All values below are estimates from a machine-learned model of what the named method would give, not calculations or measurements. Some random noise has been added.

The estimated r2SCAN number for the segregation energy (energy change on moving the dopant from inside the semiconductor to its most stable interface site) of a single Cu interstitial located at the Si3Ge(001)/amorphous Al0.5Ca0.5O0.91N0.23 boundary (remark: an idealized interface; a learned potential made the glass) is about -0.6 eV.
With estimated r2SCAN, the best-site segregation energy for one C atom in an interstitial position at the interface between Ti2AlN (MAX phase) and Si(001) (remark: an idealized interface) is -2.7 eV.
For a single Ta interstitial where BaGe6 meets Si(110) (remark: an idealized interface), estimated r2SCAN gives the best-site segregation energy as -1.10 eV.
The segregation energy (energy change on moving the dopant from inside the semiconductor to its most stable interface site) obtained with estimated r2SCAN for interstitial Sc at an interface site in the YSe (relaxed from COD 1538958)/Si(001) stack (remark: an idealized interface) is about -1.63 eV.
Based on estimated r2SCAN, the best-site segregation energy (interface minus semiconductor interior) for an extra B atom between lattice sites in the interfacial region of Y2C (relaxed from COD 1531888)/Si(001) (remark: an idealized interface) is estimated at -4.19 eV.
Density functional theory with estimated r2SCAN puts the best-site segregation energy for the C_Si substitutional defect at the junction of amorphous Al2Ti2O7 and Si(001) (remark: an idealized interface; a learned potential made the glass) at -1.1 eV.
For interstitial Hf in the interfacial region of Ru/Si(110) (remark: an idealized interface), the segregation energy (final minus initial energy as the dopant leaves the semiconductor interior for the best interface site) expected from estimated r2SCAN is -2.1 eV.
